Calculated results with some random noise added

formula	symmetry	system	theory	remark	result
SiGe	F-43m	Co atom at an interstitial site with charge +1, ordered zinc-blende, unpaired electrons: 2	approximate HSE06	-	diffusion barrier (in all three dimensions) 0.92 eV
HfO2	P21/c	interstitially diffusing As with charge -1, monoclinic	approximate r2SCAN	-	migration barrier (within the (1 0 0) plane) 1.71 eV
wurtzite ZnO	-	interstitial Ca atom with charge +2	approximate HSE06	In r2SCAN a form with the displaced host atom further from the guest, or the host further rearranged, lies up to 0.3 eV below the lowest compact form	migration barrier (within the (0 0 1) plane) 0.91 eV
Al2O3	R-3c	Cu_i carrying total charge +2, corundum, unpaired electrons: 1	approximate r2SCAN	-	migration barrier (in all three dimensions) 2.55 eV
monoclinic ZrO2	P21/c	N_O substitution paired with interstitial F	approximate HSE06	N_O–F_i(+3) can rearrange into a lower defect; the host may rearrange around N_O–F_i(+3); N_O–F_i can rearrange into a lower defect; F_i can rearrange into a lower defect	binding energy of the pair in charge state +3 2.21 eV
zinc-blende GaAs	-	copper at a gallium site paired with selenium replacing an arsenic atom	approximate HSE06	-	defect-pair binding energy for Cu_Ga(-2) + Se_As(+1) → Cu_Ga–Se_As(-1) 0.31 eV
beta-Ga2O3	C2/m	nearest-neighbor pair of substitutional N on the O sublattice and a Fe_Ga substitution	approximate HSE06	-	energy released by the reaction Fe_Ga(0) + N_O(0) → Fe_Ga–N_O(0) -0.43 eV
c-Si	-	nearest-neighbour pair of Au substituting for Si and Bi at a site normally held by Si	approximate HSE06	-	binding energy, neutral complex from neutral partners 1.21 eV
CaF2	Fm-3m	Na_Ca-F_i complex	approximate HSE06	-	binding energy (positive if they attract) (Na_Ca(-1) + F_i(0) → Na_Ca–F_i(-1)) 0.27 eV
crystalline InGaZnO4, with Ga and Zn ordered in rows	-	Al occupying one Zn site with one Sn atom in place of a host Ga atom as its nearest neighbour	approximate HSE06	at or just beyond a band edge in HSE06	+2/0 level, VBM-referenced 2.89 eV
germanium	-	Sn_Ge-Sn_Ge complex	approximate HSE06	-	complex binding energy, Sn_Ge(0) + Sn_Ge(0) → Sn_Ge–Sn_Ge(0) -0.04 eV
wurtzite GaN	-	C on Ga's site next to Li on Ga's site	approximate HSE06	-	neutral-state association energy 4.37 eV
TiO2	P42/mnm	chromium migration by the interstitial mechanism, rutile, charge +3, unpaired electrons: 3	approximate HSE06	By the program's test, r2SCAN's top is a crossing of two electronic states, and not a smooth saddle	long-range migration barrier (along [0 0 1]) 1.34 eV
orthorhombic Si2N2O	-	H_i interstitial beside P in place of one Si atom	approximate HSE06	some electrons of P_Si–H_i(-4) may be the host's own; P_Si–H_i(-4) may not be converged; the host may rearrange around P_Si–H_i(-4); some electrons of P_Si(-3) may be the host's own	binding energy (positive if they attract) (P_Si(-3) + H_i(-1) → P_Si–H_i(-4)) -0.35 eV
BeO	P63mc	0 state of O-site C with an adjacent O vacancy, wurtzite	approximate r2SCAN	-	activation energy for migration (within the (0 0 1) plane) 3.23 eV
rutile SnO2	P42/mnm	nearest-neighbour configuration of interstitial H and the Zn-on-Sn substitution	approximate HSE06	-	reaction energy gain for Zn_Sn(-2) + H_i(+1) → Zn_Sn–H_i(-1) 1.49 eV
c-In2O3	-	magnesium substituting for indium paired with silicon in place of one indium atom	approximate HSE06	the host may rearrange around Mg_In–Si_In(+2); the host may rearrange around Mg_In(+1)	fixed-charge binding energy for Mg_In(+1) + Si_In(+1) → Mg_In–Si_In(+2) 1.07 eV
CoSi2	Fm-3m	Re migration by the vacancy mechanism, fluorite-type, on Co's site, paired with a vacancy of Co	approximate r2SCAN	-	migration energy (in all three dimensions) 2.15 eV
HfZrO4	Pc	nearest-neighbour pair of C at a site normally held by O and C on the O sublattice, an ordered alloy	approximate HSE06	a level of C_O–C_O may be missing	CBM-referenced depth of ε(+2/0) 1.92 eV
wurtzite AlN	-	complex of a Hf_Al substitution and a V_N vacancy	approximate HSE06	-	+1/0 level, VBM-referenced 2.71 eV
periclase (MgO)	-	nearest-neighbor pair of a vacancy on the Mg site and a Ti_Mg substitution	approximate HSE06	-	ε(0/-1) referenced to the valence band edge 3.75 eV
cubic diamond (C)	-	silicon at a carbon site next to a Si_C substitution	approximate HSE06	-	energy of the 0/-2 transition above the valence band top 5.12 eV
2H-WSe2	P63/mmc	Cl on Se's site next to Mo on W's site	approximate HSE06	-	+1/0 level, VBM-referenced 0.57 eV
c-BN	-	Be on B's site next to a vacancy of B	approximate HSE06	Be_B–v_B can rearrange into a lower defect	binding energy (positive if they attract) (Be_B(-1) + v_B(+1) → Be_B–v_B(0)) 0.78 eV